Estimated by a model fitted to DFT

compound & functional & remark & ideal work of separation [J/m2] \\
\hline
Pnma IrGe(101) on P63/mmc AuSn(10-10) & ML-predicted r2SCAN+rVV10 & - & 2 \\
P4/nmm SmSF(001) on P21/m HfSe3(101) & ML-predicted r2SCAN+rVV10 & - & 0.5 \\
I4/mmm Pt2Si(112) on P3121 GaPO4(10-12) & ML-predicted r2SCAN+rVV10 & this method failed a lab check: work of separation & 1.3 \\
P63/mmc Lu(0001) on Pm-3m TiTc(110) & ML-predicted r2SCAN+rVV10 & - & 3.7 \\
P63/mcm Zr5Si3(10-10) on Pnma SrTa2O6(100) & ML-predicted r2SCAN+rVV10 & this method failed a lab check: work of separation & 2.1 \\
PrN(100)/GeAsSe(001) & ML-predicted r2SCAN+rVV10 & - & 0.5 \\
AlB2-type YSi2(10-11)/Nb2AlC(0001) & ML-predicted r2SCAN+rVV10 & - & 3.8 \\
LaNi2(110)/Gd2Ti2O7(110) & ML-predicted r2SCAN+rVV10 & this method failed a lab check: work of separation & 1.8 \\